BaTi(BO3)2 in C2/m / ML-HSE06 / ion-clamped dielectric constant 3.47
CuZn(110) on C(111) (diamond structure) / ML-r²SCAN+rVV10 with HSE06 band edges / φBn 3.86 eV
MgCdAl4S8 in F-43m, temperature: 300 / ML-r2SCAN / isotopically pure average lattice thermal conductivity at 300 K (r2SCAN, BTE) 7.0 W/m·K
K/3C-SiC (110) interface / ML-r²SCAN with HSE06 band edges (remark: this method failed a lab check) / φBn 0.87 eV
Sr2Ge (100)/InBi (001) interface / ML-r²SCAN+rVV10 (remark: this method failed a lab check) / interface separation energy 0.97 J/m2
Mo3Si/Ga2AsP (001) interface / ML-r²SCAN with HSE06 band edges (remark: this method failed a lab check) / φBn 1.02 eV
BiTl3O3(100) surface in P21/m, from the bulk band edges / ML-HSE06 / ionisation energy 4.70 eV
TiS3 monolayer on an AuAl2 (111) electrode / ML-r²SCAN+rVV10 with HSE06 band edges (remark: this method failed a lab check) / φBn 0.13 eV
Ti2Ba3O7(103) surface in I4/mmm, from the bulk band edges / ML-HSE06 / ionisation energy 5.75 eV
amorphous P57Nb31B12 / ML-r2SCAN (remark: a learned potential made the glass; the modulus is about 15% above a fully relaxed glass's) / elastic modulus 132 GPa
Ti2YN3 in P-3m1 / ML-r2SCAN / ρ(300 K) 37.1 micro-ohm cm
Sn4Ag2Cr4Al2F21 in R3m / ML-HSE06 / estimated bandgap 2.51 eV
Mg2GeO4 (111)/trigonal SiO2 (10-10) interface / ML-r²SCAN+rVV10 with HSE06 band edges / valence band lineup (Mg2GeO4 measured from SiO2) 0.52 eV
Si61N25C14 glass (2.785 g/cm3) / ML-r²SCAN+rVV10 (remark: a learned potential made the glass) / elastic modulus 207 GPa
Ir2Mo2B in P63/mmc / ML-r2SCAN / estimated bandgap 0.00 eV
Y2Si2O7 (110) (thortveitite structure) covered by Re (0001) / ML-r²SCAN+rVV10 with HSE06 band edges / φBn 2.33 eV